# Machine-learning estimates for real and hypothetical materials

ML-r2SCAN predicts that the (101) CuNdSrS3 surface in Pnma, no. 62 (from the bulk band edges) (remark: 4f levels left out) has an ionization potential of 5.66 eV.

ML-HSE06 gives the (011) FeGaO5P surface in P21/c, no. 14 (from the bulk band edges) an ionization potential of 6.72 eV.

ML-r2SCAN+U gives the (010) TiK2F5 surface in Pnma, no. 62 (from the bulk band edges) an ionization potential of 3.08 eV.

ML-r2SCAN+rVV10 gives the (10-11) MgLu2S4 surface in P63mc, no. 186 (from the bulk band edges) an ionization potential of 5.75 eV.